Estimated by a model fitted to DFT

[ML-estimated r²SCAN+rVV10] ZrMo2(110) [Fd-3m] on MgSc2S4(110) [Fd-3m] (remark: this method failed a lab check: work of separation): work of interfacial separation = 2.43 J m⁻²